monoclinic B4S7Zn [No. 5]; ML-r²SCAN; electronic contribution to the dielectric constant from r2SCAN: 6.32
RuOI2 [Immm]; ML-r2SCAN+rVV10 and HSE06; high-frequency dielectric constant: 14.9
orthorhombic AlBiNi2O5 [No. 55]; ML-HSE06; high-frequency dielectric constant: 4.61
monoclinic C8H7NO4 [No. 14]; ML-HSE06; high-frequency dielectric constant: 2.92
rhombohedral BiFeLiNbO6 [No. 146]; ML-HSE06, on the structure from r2SCAN+U; high-frequency dielectric constant: 5.37
BaNd2Sc2O7 [P42/mnm]; ML-r²SCAN; high-frequency dielectric constant: 4.34
rhombohedral Mg2O8SrTa2 [No. 148]; ML-r²SCAN; high-frequency dielectric constant: 3.26
NiSnF6 [R-3]; ML-HSE06; high-frequency dielectric constant: 2.25
Pb2ZrTiO6 [P4mm]; ML-r²SCAN; electronic contribution to the dielectric constant from r2SCAN: 5.87
ZnSb2F12 [P-1]; ML-r2SCAN and r2SCAN+rVV10; high-frequency dielectric constant: 2.24
Sr3TbRhSe6 [R-3c]; ML-r²SCAN; high-frequency dielectric constant: 7.22
InSbSeS2 [R-3m]; ML-r²SCAN; electronic contribution to the dielectric constant from r2SCAN: 11.1